Machine-learning estimates, not calculations

At the ML-predicted r2SCAN+rVV10 level, P-6m2 NbN(10-10) on C2/m NbAs2(20-1) shows an ideal work of separation of 1 J m-2. At the ML-predicted r2SCAN+rVV10 level, Fdd2 Sr3As4(110) on P4/nmm PrOCl(001) shows an ideal work of separation of 0.5 J m-2. According to ML-predicted r2SCAN+rVV10, R-3m SrZrN2(10-14) on Fd-3m ZnAl2S4(100) has an ideal work of separation of 1.1 J m-2. At the ML-predicted r2SCAN+rVV10 level, a ScNi2(100)/Ag(111) junction shows an ideal work of separation of 2.7 J m-2. At the ML-predicted r2SCAN+rVV10 level, a Ni3Sn4(001)/LiBr(100) junction (remark: this method failed a lab check: work of separation) shows an ideal work of separation of 0.4 J m-2. At the ML-predicted r2SCAN+rVV10 level, a V3S(101)/Ti2AlN(0001) junction shows an ideal work of separation of 4 J m-2. According to ML-predicted r2SCAN+rVV10, a NbP(001)/Ag2BaSnSe4(001) junction (remark: this method failed a lab check: work of separation) has an ideal work of separation of 2.5 J m-2. According to ML-predicted r2SCAN+rVV10, a cubic GeTe(100)/RbHoS2(0001) junction has an ideal work of separation of 0.2 J m-2. At the ML-predicted r2SCAN+rVV10 level, a PtCoO2(01-12)/MoSi2(101) junction shows an ideal work of separation of 2.8 J m-2. At the ML-predicted r2SCAN+rVV10 level, P4/mmm MnPt(001) on Fm-3m Ir(100) shows an ideal work of separation of 5.5 J m-2. At the ML-predicted r2SCAN+rVV10 level, a Sb2Te(0001)/SrAg5(10-10) junction shows an ideal work of separation of 1.1 J m-2. At the ML-predicted r2SCAN+rVV10 level, a Rh2P(111)/Ag2SeO4(001) junction (remark: this method failed a lab check: work of separation) shows an ideal work of separation of 1.3 J m-2.